Properties predicted by machine learning for real and hypothetical materials (not simulated directly)

GdYAg2Te2O2 (Cm)
functional: ML-r2SCAN shifted to the HSE06 gap
predicted optical absorption onset relative to Eg: 0.193 eV

Li3CaCoN2 (Imma)
functional: ML-r2SCAN shifted to the HSE06 gap
predicted optical absorption onset relative to Eg: 0.118 eV

LaScGeO5 (C2/c)
functional: ML-r2SCAN shifted to the HSE06 gap
predicted optical absorption onset relative to Eg: 0.262 eV

C17H15IO2Te (P-1)
functional: ML-r2SCAN+rVV10 shifted to the HSE06 gap
predicted optical absorption onset relative to Eg: 0.064 eV

Bi2ScMoO6 (C2/m)
functional: ML-r2SCAN+U shifted to the HSE06 gap
predicted optical absorption onset relative to Eg: 0.693 eV

Tl2Ge(BO3)2 (R-3m)
functional: ML-r2SCAN+rVV10 shifted to the HSE06 gap
predicted optical absorption onset relative to Eg: 0.358 eV

Ag3TaS4 (Pnma)
functional: ML-r2SCAN shifted to the HSE06 gap
predicted optical absorption onset relative to Eg: 0.292 eV

Mg3Ti2SnGeO10 (P21/m)
functional: ML-r2SCAN shifted to the HSE06 gap
predicted optical absorption onset relative to Eg: 0.229 eV

Cs2SrTh2Mo6O24 (P-1)
functional: ML-r2SCAN shifted to the HSE06 gap
predicted optical absorption onset relative to Eg: 0.048 eV

K3AlTe3 (P21/c)
functional: ML-r2SCAN+rVV10 shifted to the HSE06 gap
predicted optical absorption onset relative to Eg: 0.180 eV

Ca2LaTaO6 (C2/m)
functional: ML-r2SCAN shifted to the HSE06 gap
predicted optical absorption onset relative to Eg: 0.445 eV

WN2 (R-3)
functional: ML-r2SCAN shifted to the HSE06 gap
predicted optical absorption onset relative to Eg: 0.117 eV